# Properties predicted by machine learning for real and hypothetical materials

Si40C39 (I-4, #82) by ML-r2SCAN -> universal anisotropic index 0.154
HfPdIn2 (P4/mmm) by ML-r2SCAN -> universal anisotropic index 0.64
Zr2YSe (P4/nmm, #129) by ML-r2SCAN -> universal anisotropic index 0.88
Ge6Zn5Sn (Immm, #71) by ML-r2SCAN -> universal anisotropic index 1.92
AlPtTi (P6_3/mmc, #194) by ML-r2SCAN -> universal anisotropic index 0.99
Y8Si3BiTe4 (R-3m, #166) by ML-r2SCAN+rVV10 -> universal anisotropic index 0.73
Mg5MnSc6 (Immm, #71) by ML-r2SCAN -> universal anisotropic index 4.2
Sc2SnSe4 (Pnma) by ML-r2SCAN+rVV10 -> universal anisotropic index 0.32
ZrCu3Te4 (P-43m, #215) by ML-r2SCAN -> universal anisotropic index 0.32
In2RaC3O10 (P2_1/m, #11) by ML-r2SCAN -> universal anisotropic index 1.40
Ta5W4Zr (P4/mmm, #123) by ML-r2SCAN -> universal anisotropic index 0.112
Y2Ga3 (Cmcm) by ML-r2SCAN -> universal anisotropic index 0.204
BaCaIr2S2 (P-4m2) by ML-r2SCAN -> universal anisotropic index 1.91
YZnGe2 (Pnma, #62) by ML-r2SCAN -> universal anisotropic index 0.29
RhZrY3 (C2/m, #12) by ML-r2SCAN -> universal anisotropic index 0.38
La4C2TeSe (Imm2, #44) by ML-r2SCAN -> universal anisotropic index 0.67
SnPd3O8 (Pmn2_1, #31) by ML-r2SCAN+U -> universal anisotropic index 1.77
PtZn6Sr (C2/c, #15) by ML-r2SCAN -> universal anisotropic index 1.31
LaSeS (Pnma, #62) by ML-r2SCAN -> universal anisotropic index 0.202
Al5Zn5Sr2 (Amm2, #38) by ML-r2SCAN -> universal anisotropic index 0.212
LaRhAl3 (I4mm) by ML-r2SCAN -> universal anisotropic index 0.259
Fe2Ba3As4 (C2/m, #12) by ML-r2SCAN+rVV10 -> universal anisotropic index 0.69
GaCa2Ge3 (Pmm2, #25) by ML-r2SCAN -> universal anisotropic index 2.20
Bi8In16Sb7N (P4/mmm, #123) by ML-r2SCAN+rVV10 -> universal anisotropic index 1.73